{"formula": "orthorhombic yttrium chromite (001) on hexagonal indium nitride (0001)A", "xc": "ML-r²SCAN+rVV10 with HSE06 band edges", "valence offset (film less substrate) [eV]": -1.01}
{"formula": "orthorhombic lanthanum gallate (110) on hexagonal lanthanum bromide (101̄0), fit 2", "xc": "ML-r²SCAN+rVV10 with HSE06 band edges", "valence offset (film less substrate) [eV]": -0.52}
{"formula": "Ibam SiSe2(100) on P63/mmc WSe2(0001)", "xc": "ML-r²SCAN+rVV10 with HSE06 band edges", "valence offset (film less substrate) [eV]": -1.19}
{"formula": "orthorhombic Ca₃VN₃(001) on cubic strontium titanate (110)", "xc": "ML-r²SCAN+rVV10 with HSE06 band edges", "valence offset (film less substrate) [eV]": 2.34}
{"formula": "Fm-3m LiCl(100) on C2/c Ta2O5(110), fit 2", "xc": "ML-r²SCAN+rVV10 with HSE06 band edges", "valence offset (film less substrate) [eV]": -0.28}
{"formula": "tetragonal zinc tin arsenide (110) on tetragonal copper gallium sulfide (101)", "xc": "ML-r²SCAN+rVV10 with HSE06 band edges", "valence offset (film less substrate) [eV]": 0.60}
{"formula": "cubic gallium arsenide (100) on cubic silicon(111)", "xc": "ML-r²SCAN+rVV10 with HSE06 band edges", "valence offset (film less substrate) [eV]": 0.07}
{"formula": "trigonal bismuth phosphate (101̄0) on hexagonal tungsten diselenide (0001)", "xc": "ML-r²SCAN+rVV10 with HSE06 band edges", "valence offset (film less substrate) [eV]": -3.47}
{"formula": "orthorhombic magnesium orthosilicate (010) on cubic sodium bromide (100)", "xc": "ML-r²SCAN+rVV10 with HSE06 band edges", "valence offset (film less substrate) [eV]": -0.63}
{"formula": "rhombohedral MgB₉N(0001) on rhombohedral ferric oxide (011̄2)", "xc": "ML-r²SCAN+rVV10 with HSE06 band edges", "valence offset (film less substrate) [eV]": 1.56}
{"formula": "rhombohedral thallium bismuth telluride (0001) on monoclinic scandium niobate (010), fit 2", "xc": "ML-r²SCAN+rVV10 with HSE06 band edges", "valence offset (film less substrate) [eV]": 3.70}
{"formula": "tetragonal Rb₂HgO₂(001) on orthorhombic palladium disulfide (001)", "xc": "ML-r²SCAN+rVV10 with HSE06 band edges", "valence offset (film less substrate) [eV]": 0.02}
{"formula": "orthorhombic potassium peroxide (111) on cubic zinc telluride (110)", "xc": "ML-r²SCAN+rVV10 with HSE06 band edges", "valence offset (film less substrate) [eV]": 0.98}
{"formula": "rhombohedral Sr₃P₂O₈(011̄5) on hexagonal lanthanum bromide (101̄1)", "xc": "ML-r²SCAN+rVV10 with HSE06 band edges", "valence offset (film less substrate) [eV]": -1.01}
{"formula": "P-3m1 La2O2Se(0001) on P-3m1 CaZn2As2(0001)", "xc": "ML-r²SCAN+rVV10 with HSE06 band edges", "valence offset (film less substrate) [eV]": -1.73}
{"formula": "hexagonal cadmium selenide (101̄0) on cubic barium selenide (100)", "xc": "ML-r²SCAN+rVV10 with HSE06 band edges", "valence offset (film less substrate) [eV]": 0.18}